NiSiO₃ (nickel metasilicate) (#148) by ML-r²SCAN → hole mass 6.8 m_e
C₂₆H₂₆Pa₂O₃S (#1) by ML-r²SCAN+rVV10 → hole mass 9.9 m_e
Cs6NaNp4Br4O14 (C2/m) by ML-r²SCAN+rVV10 → hole mass 18.9 m_e
KTmZrSe₄ (#4) by ML-r²SCAN+rVV10 → hole mass 0.59 m_e
GaIrS3 (Pnma) by ML-r²SCAN → hole mass 1.54 m_e
Cs₂Ag₄S₃ (#12) by ML-r²SCAN → hole mass 0.57 m_e
Li₄RuTcO₆ (#5) by ML-r²SCAN → hole mass 8.4 m_e
Y₂AuRhO₆ (#1) by ML-r²SCAN → hole mass 3.7 m_e
C₁₀H₂₀N₄O₄S (#2) by ML-r²SCAN+rVV10 → hole mass 11.9 m_e
AuY₃In₄O₁₂ (#6) by ML-r²SCAN → hole mass 2.79 m_e
Ca3As2 (Ia-3) by ML-HSE06 with spin-orbit coupling where it matters, averaged at 300 K → mean hole mass in HSE06 4.3 mₑ
CoAsTe (P213) by ML-r²SCAN → hole mass 0.38 m_e
LuLiS₂ (#141) by ML-r²SCAN → hole mass 0.82 m_e
Sr₂P₂O₇ (strontium pyrophosphate) (#12) by ML-r²SCAN → hole mass 2.95 m_e
K₃Sr₄Li₃U₂Se₁₂ (#4) by ML-r²SCAN+rVV10 → hole mass 7.9 m_e
YAg(SO₄)₂ (#148) by ML-r²SCAN → hole mass 7.2 m_e
AgGaSiSe4 (Imma) by ML-r²SCAN → hole mass 0.61 m_e
YAlF₆ (#148) by ML-r²SCAN → hole mass 10.5 m_e
TbB₃O₆ (terbium metaborate) (#156) by ML-r²SCAN → hole mass 2.21 m_e
B₁₃H₁₁ClO₂ (#4) by ML-r²SCAN+rVV10 → hole mass 13.8 m_e
AlGe₂As (#31) by ML-r²SCAN+rVV10 → hole mass 0.318 m_e
Cs6W2O9 (I4/m) by ML-r²SCAN → hole mass 15.8 m_e
CuMg2GaS4 (I-4) by ML-r²SCAN → hole mass 2.51 m_e
C₁₂H₉FN₂O (#9) by ML-r²SCAN+rVV10 → hole mass 9.4 m_e